According to ML-r2SCAN, Pt5Rh (space group No. 8) has a formation energy from the elements of 0.02 eV/atom.
At the ML-r2SCAN level, Lu3Ga5CuB3O18 (space group No. 33) shows a formation energy from the elements of -2.58 eV/atom.
At the ML-HSE06+D3 level, AgBe2GaS4 (space group No. 121) shows a formation energy from the elements of -0.86 eV/atom.
According to ML-r2SCAN, Pt2GeAsS2 (space group No. 4) has a formation energy from the elements of -0.51 eV/atom.